Task: estimate the ML-r²SCAN result for Ca3Se4In (R-3m).
Answer: bulk modulus B 50.6 GPa

Task: estimate the ML-r²SCAN result for HfTiN (hafnium titanium nitride) (Pnma).
Answer: bulk modulus B 186 GPa

Q: What does ML-r²SCAN give for LiLaTl intermetallic (P-6m2)?
A: The bulk modulus B is 40.3 GPa.

Q: What does ML-r²SCAN give for Y2As3Si2 (C2/m)?
A: The bulk modulus B is 79 GPa.

Task: estimate the ML-r²SCAN+U result for Rb2CoF6 (Fm-3m).
Answer: bulk modulus B 21.3 GPa

Q: What does ML-r²SCAN give for Cu4Au3Zn2 (P-1)?
A: The bulk modulus B is 147 GPa.

Task: estimate the ML-r²SCAN result for Ce6TaSr8 (Fm-3m).
Answer: bulk modulus B 18.8 GPa

Q: What does ML-r²SCAN give for ScIrFeGe (scandium iridium iron germanide) (Pmmm)?
A: The bulk modulus B is 162 GPa.